Task: estimate the ML-HSE result for ZnCdSb4O12 [P321].
Answer: predicted energy gap 2.69 eV

Task: estimate the ML-DD-r2SCANH with spin-orbit coupling result for SrAl$_{6}$P$_{2}$O$_{15}$ [No. 7].
Answer: predicted energy gap 9.08 eV

Task: estimate the ML-HSE result for C$_{14}$H$_{10}$FeN$_{6}$O$_{4}$ [No. 9].
Answer: predicted energy gap 2.65 eV

Task: estimate the ML-HSE result for KCaBiF$_{6}$ [No. 4].
Answer: predicted energy gap 6.53 eV

Task: estimate the ML-HSE result for Na$_{6}$La$_{2}$Ce$_{3}$NdSe$_{12}$ [No. 12] (remark: 4f levels left out).
Answer: predicted energy gap 2.83 eV

Q: What does ML-HSE give for Nd$_{3}$PmPa$_{4}$O$_{16}$ [No. 115] (remark: 4f levels left out)?
A: The predicted energy gap is 4.41 eV.

Q: What does ML-HSE give for Ga$_{4}$Al$_{3}$Ge$_{14}$Se$_{7}$ [No. 25]?
A: The predicted energy gap is 0.13 eV.

Task: estimate the ML-HSE result for Hf$_{2}$Al$_{10}$Cr [No. 113].
Answer: predicted energy gap 0.00 eV

Task: estimate the ML-HSE result for VPtTa [No. 216].
Answer: predicted energy gap 0.00 eV

Task: estimate the ML-HSE result for ordered Cs$_{0.5}$Li$_{0.5}$Br [No. 63].
Answer: predicted energy gap 5.67 eV

Q: What does ML-HSE give for BiNbO$_{4}$ [No. 11]?
A: The predicted energy gap is 3.86 eV.

Q: What does ML-HSE give for Cu2ScTe3 [P21/m]?
A: The predicted energy gap is 0.00 eV.

Q: What does ML-HSE give for DyMgO$_{3}$Cl [No. 12] (remark: 4f levels left out)?
A: The predicted energy gap is 5.67 eV.

Task: estimate the ML-HSE result for Sc$_{2}$(SO$_{4}$)$_{3}$ [No. 148].
Answer: predicted energy gap 6.72 eV

Q: What does ML-HSE give for Ca$_{2}$H$_{2}$ClO$_{2}$F [No. 2]?
A: The predicted energy gap is 6.74 eV.

Q: What does ML-HSE give for HfPdPb [No. 216]?
A: The predicted energy gap is 0.38 eV.

Q: What does an ML model of an optimally tuned hybrid with spin-orbit coupling give for Bi3SbAs2Se4S8 [P21]?
A: The predicted energy gap is 1.90 eV.

Task: estimate the ML-HSE result for La3AgSiSe7 [P63].
Answer: predicted energy gap 2.36 eV

Q: What does ML-HSE give for Tl$_{2}$CdCl$_{8}$ [No. 12]?
A: The predicted energy gap is 2.86 eV.

Task: estimate the ML-G0W0 with spin-orbit coupling result for ScTlSi$_{2}$Se$_{6}$ [No. 146].
Answer: predicted energy gap 2.76 eV

Task: estimate the ML-evGW0 result for YAg$_{3}$S$_{3}$ [No. 148].
Answer: predicted energy gap 2.27 eV

Q: What does ML-HSE give for Ba$_{6}$HfSn$_{2}$PdO$_{15}$ [No. 42]?
A: The predicted energy gap is 1.31 eV.

Task: estimate the ML-HSE result for Cu3HfO5 [P1].
Answer: predicted energy gap 2.64 eV

Q: What does ML-HSE give for TlNpS$_{2}$F [No. 11]?
A: The predicted energy gap is 2.15 eV.

Q: What does ML-HSE give for Zn2NiTeO6 [P21/c]?
A: The predicted energy gap is 3.34 eV.

Task: estimate the ML-HSE result for MnB$_{12}$S$_{11}$O$_{54}$ [No. 1].
Answer: predicted energy gap 2.59 eV

Q: What does ML-HSE give for Cs4TaH11N3F7 [Pc]?
A: The predicted energy gap is 4.72 eV.

Q: What does ML-HSEsol give for C13H17ClN2O [P-1]?
A: The predicted energy gap is 4.12 eV.

Task: estimate the ML-G0W0 with spin-orbit coupling result for CaAuScTe$_{3}$ [No. 63].
Answer: predicted energy gap 0.99 eV

Q: What does ML-HSE give for La$_{2}$ScZrS$_{6}$ [No. 14]?
A: The predicted energy gap is 0.00 eV.

Q: What does ML-GW (G0W0@r2SCAN) give for In2Pt2O7 [C2/m]?
A: The predicted energy gap is 2.86 eV.

Task: estimate the ML-HSE06+D3 result for BeAlON [No. 26].
Answer: predicted energy gap 6.27 eV